{"formula": "Rh (110)/single-layer BiOI contact", "xc": "ML-r2SCAN+rVV10 with HSE06 band edges", "remark": "this method failed a lab check", "electron barrier [eV]": -0.43}
{"formula": "PdBi2/single-layer WSi2N4 contact", "xc": "ML-r2SCAN+rVV10 with HSE06 band edges", "remark": "this method failed a lab check", "electron barrier [eV]": 0.69}
{"formula": "Zn (10-10)/single-layer HfSe2 contact", "xc": "ML-r2SCAN+rVV10 with HSE06 band edges", "remark": "this method failed a lab check", "electron barrier [eV]": 0.24}
{"formula": "Pt (110)/single-layer BiOBr contact", "xc": "ML-r2SCAN+rVV10 with HSE06 band edges", "remark": "this method failed a lab check", "electron barrier [eV]": -0.24}
{"formula": "HfTe2/single-layer SnSe2 contact", "xc": "ML-r2SCAN+rVV10 with HSE06 band edges", "remark": "this method failed a lab check", "electron barrier [eV]": 0.21}
{"formula": "Td-WTe2/single-layer MoS2 contact", "xc": "ML-r2SCAN+rVV10 with HSE06 band edges", "remark": "this method failed a lab check", "electron barrier [eV]": 0.52}
{"formula": "Ag (111)/single-layer WSe2 contact", "xc": "ML-r2SCAN+rVV10 with HSE06 band edges", "remark": "this method failed a lab check", "electron barrier [eV]": 0.53}
{"formula": "monolayer HfS2 on Ag(100)", "xc": "ML-r2SCAN+rVV10 with HSE06 band edges", "remark": "this method failed a lab check", "electron barrier [eV]": 0.25}